Machine-learning estimates, not calculations

a trigonal Ta2C(0001)/cubic ZrO2(111) stack was studied in estimated r2SCAN+rVV10 (remark: this method failed a lab check: work of separation), where its interfacial work of separation equals 2.23 J/m².

Within estimated r2SCAN+rVV10, P63/mmc Tl(0001) on R-3m Bi(01-15) is found to have an interfacial work of separation of 0.69 J/m².

a tetragonal W2B(211)/cubic Fe(100) stack was studied in estimated r2SCAN+rVV10, where its interfacial work of separation equals 4.82 J/m².

a tetragonal Nb3Si2(100)/cubic YIr2(100) stack was studied in estimated r2SCAN+rVV10, where its interfacial work of separation equals 4.33 J/m².

Within estimated r2SCAN+rVV10, a monoclinic Pt3Si(11-1)/AlB2-type YbSi2(10-11) stack is found to have an interfacial work of separation of 3.19 J/m².

Within estimated r2SCAN+rVV10, P212121 KAs(001) on Fm-3m CdO(100) is found to have an interfacial work of separation of 0.52 J/m².

P6/mmm TiB2(10-12) on Fm-3m LaSe(100) was studied in estimated r2SCAN+rVV10, where its interfacial work of separation equals 2.15 J/m².

a monoclinic BiO2(111)/tetragonal Cs2HgO2(101) stack was studied in estimated r2SCAN+rVV10, where its interfacial work of separation equals 0.49 J/m².

Pm-3m SmRh(111) on Pm-3m TaIr3(111) was studied in estimated r2SCAN+rVV10, where its interfacial work of separation equals 4.01 J/m².

Within estimated r2SCAN+rVV10, a cubic K2Pt(110)/cubic BaF2(110) stack is found to have an interfacial work of separation of 0.52 J/m².

Within estimated r2SCAN+rVV10, an A15 Nb3Au(100)/cubic LiZn(110) stack is found to have an interfacial work of separation of 2.9 J/m².

P63/mmc Hf2S(0001) on I-42d AgGaTe2(110) was studied in estimated r2SCAN+rVV10 (remark: this method failed a lab check: work of separation), where its interfacial work of separation equals 2.44 J/m².

Within estimated r2SCAN+rVV10, an orthorhombic Nb5B6(010)/cubic MgPd(110) stack is found to have an interfacial work of separation of 3.08 J/m².

a hexagonal NbAu2(10-10)/cubic GaSb(110) stack was studied in estimated r2SCAN+rVV10 (remark: this method failed a lab check: work of separation), where its interfacial work of separation equals 2.31 J/m².

Within estimated r2SCAN+rVV10, Cmmm Ta5B6(010) on R-3m RbLuO2(10-14) (remark: this method failed a lab check: work of separation) is found to have an interfacial work of separation of 1.35 J/m².

Within estimated r2SCAN+rVV10, a cubic Fe(110)/wurtz-stannite Cu2ZnSiS4(010) stack (remark: this method failed a lab check: work of separation) is found to have an interfacial work of separation of 1.38 J/m².